A fitted model's guesses

ML-r²SCAN run on a-Cu-Na-Ni (31 at.% Na and 28 at.% Ni, balance Cu) (remark: a learned potential made the glass) finished: mean coordination number ⟨r⟩ = 11.0
ML-r2SCAN+rVV10 run on Sr2CaP2 [Ibam, orthorhombic] finished: electron density-of-states effective mass = 0.59 m₀
ML-r²SCAN run on Eu3Ru2Sn7 [Cmmm, orthorhombic] finished: T_lum (film thickness 10 nm) = 27.6 %
ML-r2SCAN+rVV10 run on PdSb2S6 [P-1, triclinic] finished: κ_min = 0.468 W/m-K